Machine-learning estimates, not calculations

* VTc (110) on InTe (100): surrogate r2SCAN+rVV10 W$_{sep}$ 2.31 J/m^2
* I4/mmm ZrAl3(001) on Fm-3m Au(111): surrogate r2SCAN+rVV10 W$_{sep}$ 2.93 J/m^2
* Ga (010) on an aluminium diboride-type ScB$_2$ (10$\bar{1}$1) substrate: surrogate r2SCAN+rVV10 (remark: this method has passed no lab check, and failed one on pairs that react) W$_{sep}$ 2.31 J/m^2
* CuPd (110) on a δ-MoN-type MoN (0001) substrate: surrogate r2SCAN+rVV10 (remark: this method has passed no lab check, and failed one on pairs that react) W$_{sep}$ 2.64 J/m^2